Q: What does ML-r2SCAN shifted to the HSE06 gap give for Ag2Sr2TeSF2 (space group P4mm)?
A: The index of refraction for c-polarized light (589 nm) is 2.48.

Q: What does ML-r2SCAN+U shifted to the HSE06 gap give for WTeO6 (space group P-3m1)?
A: The index of refraction for c-polarized light (589 nm) is 2.32.

Task: estimate the ML-r2SCAN shifted to the HSE06 gap result for Lu3RuSiS7 (space group P212121).
Answer: index of refraction for c-polarized light (589 nm) 3.00

Q: What does ML-r2SCAN+U shifted to the HSE06 gap give for Mn3WAs6O24 (space group R3)?
A: The index of refraction for c-polarized light (589 nm) is 2.11.

Q: What does ML-r2SCAN+rVV10 shifted to the HSE06 gap give for TeH14CoP11O7 (space group I41md)?
A: The index of refraction for c-polarized light (589 nm) is 2.02.

Q: What does ML-r2SCAN+U shifted to the HSE06 gap give for CaCr2F10 (space group Pc)?
A: The index of refraction for c-polarized light (589 nm) is 1.62.

Task: estimate the ML-r2SCAN shifted to the HSE06 gap result for KCdAu3C6N6 (space group P312).
Answer: index of refraction for c-polarized light (589 nm) 2.00

Task: estimate the ML-r2SCAN shifted to the HSE06 gap + SOC result for InKPo2 (space group I4/mcm).
Answer: index of refraction for c-polarized light (589 nm) 3.97